These calculated values have been blurred a little, so none is exact

ferroelectric orthorhombic hafnium dioxide, oxygen-site nitrogen complexed with hafnium-site titanium by approximate HSE06 -> pairing energy (energy released on pairing) for (N_O-Ti_Hf)′′ formed from N_O′ + Ti_Hf′ -0.4 eV
alpha-quartz silicon dioxide, oxygen-site fluorine complexed with a silicon monovacancy by approximate HSE06 -> pairing energy (energy released on pairing) for (F_O-V_Si)^• formed from F_O^• + V_Si^× 3.07 eV
β-gallia, gallium-site zinc complexed with an oxygen monovacancy by approximate HSE06 -> pairing energy (energy released on pairing) for neutral defects 1.79 eV
monoclinic zirconium oxide, yttrium–vacancy pair moving on the zirconium sublattice, -5 charge state by approximate r²SCAN (remark: The guest and the vacancy have formal charges of one sign, so they may repel, and be kept together only by the definition) -> [0 0 1] migration barrier 2.51 eV